| formula | space group | case | method | result |
|---|---|---|---|---|
| CsHg2Pb4 | Cmmm | (111) surface | ML-RPBE | adsorption energy of O by RPBE 0.80 eV |
| Ti3AuSb5 | P4/mbm | (210) surface | ML-RPBE | adsorption energy of N by RPBE -0.60 eV |
| rhombohedral CaZn2Se3(01-18) slab | R-3m | - | an ML model of the study of adsorption in HSE06 (starting from r²SCAN+rVV10's structures) | adsorption energy of O by HSE06 1.72 eV |
| hexagonal YCo6Si6(11-21) slab | P6/mmm | - | ML-r2SCAN meta-GGA | adsorption energy of H by r2SCAN -0.81 eV |
| orthorhombic CuIrB(102) slab | Pnma | - | ML-r2SCAN meta-GGA | adsorption energy of H by r2SCAN -0.60 eV |
| hexagonal CoSnPb7Au7(10-10) slab | P63/mmc | - | an ML model of the study of adsorption in HSE06+D4 (starting from r²SCAN's structures) | adsorption energy of HCOO by HSE06+D4 -1.39 eV |
| GeSi13C14 | Pmm2 | (113) surface | ML-r2SCAN meta-GGA | adsorption energy of N by r2SCAN -0.18 eV |
| triclinic ordered In0.25Ga1.75O3(110) slab | P-1 | - | ML-RPBE | adsorption energy of H by RPBE 0.51 eV |
| tetragonal AlPbO4(112) slab | I41md | - | ML-RPBE | adsorption energy of N by RPBE 1.19 eV |
| orthorhombic TiMoSi2(021) slab | Pbam | - | ML-RPBE | adsorption energy of C by RPBE 1.68 eV |
| BTaO4 | I41/a | (001) surface | ML-BEEF-vdW, on RPBE's structures | adsorption energy of O by BEEF-vdW 3.03 eV |
| GeTc15Sb4 | P4/mmm | (115) surface | ML-r2SCAN meta-GGA | adsorption energy of O by r2SCAN -1.04 eV |
| tetragonal Si3Ge6Pd22PtAu(114) slab | I4/mmm | - | ML-RPBE | adsorption energy of OH by RPBE -0.04 eV |
| tetragonal W7ReSi4(110) slab | P4mm | - | an ML model of the study of adsorption in HSE06+D4 (starting from r²SCAN+rVV10's structures) | adsorption energy of CO by HSE06+D4 -2.46 eV |
| cubic CdLiSb(100) slab | F-43m | - | ML-r2SCAN meta-GGA | adsorption energy of H by r2SCAN 0.72 eV |
| Ba5Au2Bi3Sb2 | P41 | (110) surface | ML-r2SCAN meta-GGA | adsorption energy of CO by r2SCAN -0.57 eV |